ML-r2SCAN meta-GGA predicts that the (10-14) face of MnAg5 [R-3c] has a work function of 4.20 eV. ML-r2SCAN meta-GGA gives KMg2V4Ge8O24 [P2/m] an estimated band gap of 0.00 eV. ML-r2SCAN meta-GGA gives the (110) face of Ra8Ca8Ti15SnO48 [I4mm] a surface energy of 1.15 J/m². ML-r2SCAN+rVV10 gives the As(0001)/ML GaS junction a unrelaxed work of separation of 0.22 J/m². ML-HSE06 hybrid DFT gives Ca4PdTiO8 [Pnnm] a formation energy of -2.57 eV per atom. ML-r2SCAN meta-GGA gives Rh2GaGe [P4/mmm] an estimated band gap of 0.00 eV. ML-r2SCAN meta-GGA predicts that Eu2Ti2O7 [Fd-3m] has a mean electron effective mass of 7.3 electron masses. ML-r2SCAN meta-GGA gives Be9BO9N [Pmm2] a bulk modulus of 240 GPa. ML-r2SCAN meta-GGA predicts that Sr2AlRuS6 [P1] has a hole mass of 2.82 m_e. ML-r2SCAN+rVV10 gives monolayer Bi2Te3 on Td-WTe2 a unrelaxed work of separation of 0.25 J/m². ML-r2SCAN+rVV10 with HSE06 band edges predicts that a film of CuZn(110) on YF3(001) (β-YF3 type) has an electron barrier of 4.30 eV. ML-DFT (PBEsol) predicts that ZnAg2O3 [Pmmn] has a resistivity at 300 K of 35.7 μΩ cm. ML-r2SCAN+rVV10 predicts that Sn3SeS2 [Immm] has a formation energy of -0.43 eV per atom. ML-HSE06 hybrid DFT predicts that Mg2AlAsN4 [Pmn21] has an estimated band gap of 4.00 eV. ML-r2SCAN, quasi-harmonic to first order predicts that Hf5BN4 [R-3m] has a mean linear thermal expansion at 300 K by r2SCAN of 6.7 10⁻⁶/K. ML-r2SCAN+rVV10 with HSE06 band edges predicts that hexagonal WS2(0001)/scheelite-type CaWO4(101) has a valence offset (film less substrate) of 1.49 eV. ML-r2SCAN meta-GGA gives Zr10Cr2Fe17 [P-4m2] a shear modulus of 67 GPa. ML-r2SCAN meta-GGA predicts that a neutral La monovacancy in ScLa7N8 [Cm] (La-rich) has a formation energy of 6.57 eV. ML-r2SCAN meta-GGA gives the (110) face of Sc2CdO4 [P42/mbc] an ionization potential of 5.74 eV. ML-r2SCAN meta-GGA predicts that ZnHfN2 [Pna21] has a mean electron effective mass of 0.55 electron masses. ML-r2SCAN+U predicts that MnSn(PO4)2 [C2/m] (remark: without LO-TO splitting) has a highest zone-center phonon frequency of 1216 cm⁻¹. ML-r2SCAN+rVV10 predicts that amorphous Hf48Al30W22 oxynitride with 32% N (remark: a learned potential made the glass) has a Young's modulus of 143 GPa. ML-r2SCAN meta-GGA gives MnTeSe [P3m1] an estimated band gap of 0.00 eV. ML-r2SCAN meta-GGA predicts that the (001) face of GdTl [P4/mmm] has a work function of 3.59 eV.